crystal & symmetry & method & bulk elastic modulus [GPa] \\
\hline
Ca$_{6}$CoSn$_{3}$P$_{4}$Pt & Pbca & ML-r²SCAN & 59 \\
Zr4C2PCl2 & P63/mmc & ML-r²SCAN & 61 \\
Cr$_{2}$K$_{3}$Cl$_{7}$ & I4/mmm & ML-r²SCAN+U+rVV10 & 30 \\
Zn$_{7}$V$_{3}$O$_{19}$SH$_{3}$ & P6$_{3}$mc & ML-r²SCAN & 99 \\
Ba3ScB9O18 & P63/m & ML-r²SCAN & 63 \\
InGe$_{2}$ & Cmcm & ML-r²SCAN & 56 \\
ZrYO$_{2}$N & Pnma & ML-PBEsol & 182 \\
PbCuHo & P6$_{3}$/mmc & ML-r²SCAN & 78 \\
OsTa$_{4}$Si$_{3}$ & I4/mcm & ML-PBEsol & 243 \\
AlCoY & Pnma & ML-r²SCAN & 84 \\
Y2Co2In & P4/mbm & ML-r²SCAN & 76 \\
Pd5Pt4Au4 & I4/m & ML-r²SCAN & 198 \\
Mn$_{3}$Pd$_{2}$Sr$_{4}$ & Immm & ML-r²SCAN & 32 \\
GaTiSeS$_{2}$ & R$\bar{3}$m & ML-r²SCAN+rVV10 & 41 \\
Ti2NbTc3 & Cmmm & ML-r²SCAN & 228 \\
HgSn$_{5}$CdSb$_{5}$As$_{2}$ & Amm2 & ML-r²SCAN+rVV10 & 47 \\
ZrInAuS$_{3}$ & Cmcm & ML-r²SCAN & 52 \\
La2YIn3 & P4/mmm & ML-r²SCAN & 53 \\
ScCu4Ga & F-43m & ML-LDA & 151 \\
Sn$_{2}$Co$_{6}$FeAl$_{9}$La$_{16}$ & Pm & ML-r²SCAN & 50 \\
HoNiTe$_{2}$Mo$_{2}$O$_{7}$ & I$\bar{4}$m2 & ML-r²SCAN+U & 95 \\
ZnTlTe$_{2}$ & I$\bar{4}$2d & ML-r²SCAN+rVV10 & 39 \\
Tc$_{6}$Be$_{4}$Mn$_{5}$Sb$_{5}$ & Fm$\bar{3}$m & ML-r²SCAN+rVV10 & 152 \\
NaTlSnO₄ & Pmc2₁ & ML-LDA & 128 \\
PbSnTl$_{12}$Cl$_{16}$ & P4/nmm & ML-r²SCAN+rVV10 & 25 \\
Ni$_{3}$Sn$_{4}$As$_{8}$Ru$_{3}$ & Pm & ML-r²SCAN & 123 \\
GaNiSc$_{2}$ & P4/mmm & ML-r²SCAN & 99 \\
ZnPt$_{5}$P & P4/mmm & ML-r²SCAN & 233 \\
Al$_{2}$GaPd$_{5}$ & Cmmm & ML-r²SCAN & 173 \\
Bi$_{2}$LaFr$_{3}$Se$_{6}$ & C2/m & ML-r²SCAN+rVV10 & 35 \\
Ag$_{3}$Pt & I4/mmm & ML-r²SCAN & 138 \\
Sn$_{4}$Y$_{3}$Ba$_{2}$ & P2$_{1}$/c & ML-r²SCAN & 46 \\